{"compound": "potassium samarium sulfide K4Sm2S7", "space_group": "P-1, triclinic", "method": "ML-r2SCAN+rVV10 and HSE06", "static dielectric constant ε_0": 8.9}
{"compound": "strontium tin oxide Sr3SnO", "space_group": "Pnma, orthorhombic", "method": "ML-DFT (r2SCAN)", "static dielectric constant ε_0": 25.9}